Predictions of a model fitted to DFT for possibly hypothetical materials (not calculations)

Calculations on Cs2RbPO4·2H2O (P21/c) with ML-DFT-r2SCAN yield an electron effective mass m* of 0.5 m₀.